Machine-learning estimates for materials that may not exist:

monoclinic As₃Hg₂P (No. 8) was studied in ML-r²SCAN, where its resistivity ρ at 300 K equals 62 μΩ cm. CsKCl2 (Cmcm) was studied in ML-r2SCAN and r2SCAN+rVV10, where its εs equals 5.38. Cu₃NbSe₄(110) (P4̄3m)/HfO₂(100) (P4₂/nmc), lattice match 2 was studied in ML-r2SCAN+rVV10 with HSE06 band edges, where its band offset VBM(Cu₃NbSe₄) − VBM(HfO₂) equals 2.58 eV. tetragonal Bi₂In₃Na₅Te₁₀ (No. 140) was studied in ML-r2SCANh (remark: without LO-TO splitting), where its maximum zone-center phonon frequency (no LO-TO splitting) equals 199 cm^-1. Within ML-r2SCAN+rVV10, Ba7Bi30Pd7Au17 (R3) is found to have a shear modulus of 18.1 GPa. K2Te3O7 (P-1) was studied in ML-r²SCAN, where its electron effective mass equals 2.09 mₑ. Within ML-r2SCAN+rVV10, a-WGeZnOx (W:Ge:Zn = 42:37:21) (remark: a learned potential made the glass) is found to have a modulus of elasticity in tension of 43.9 GPa. a SrHfO₃/PbZrO₃ heterostructure, pseudomorphic on SrTiO₃(001) was studied in an ML model of a dielectric-dependent hybrid with spin–orbit coupling (remark: this method failed a lab check), where its band offset CBM(PbZrO₃) − CBM(SrHfO₃) equals -1.85 eV. Within an ML model of the study of adsorption in HSE06 (starting from r2SCAN's structures), the orthorhombic AgBi₇In₄Ti₄ (010) surface (No. 47) is found to have an E_ads of OH (HSE06) of -0.82 eV. Within ML-r2SCAN+rVV10, monoclinic C₉H₇AgN₂ (No. 4) is found to have a bulk modulus B of 16.6 GPa. Within ML-r2SCAN+rVV10, monolayer PbI2 on Sb(01-12) is found to have an unrelaxed work of separation W_sep of 0.23 J m-2. Within ML-HSE06 with spin–orbit coupling, an InAs₁₋ₓPₓ (x = 0.5)/InₓAl₁₋ₓP (x = 0.5625) heterostructure, pseudomorphic on GaAs₀.₃₇₅Sb₀.₆₂₅(001) (remark: this method failed a lab check) is found to have a band offset CBM(In₀.₅₆₂₅Al₀.₄₃₇₅P) − CBM(InAs₀.₅P₀.₅) of 0.63 eV.